Machine-learning estimates for known or invented materials:

With an ML model of a dielectric-dependent hybrid + spin-orbit coupling, we obtain for the NaNbO$_3$/NaTaO$_3$ heterojunction on Ba$_{0.5}$Pb$_{0.5}$TiO$_3$(001) (remark: this method failed a lab check) a conduction-band offset (second layer minus the first layer) of 0.68 eV.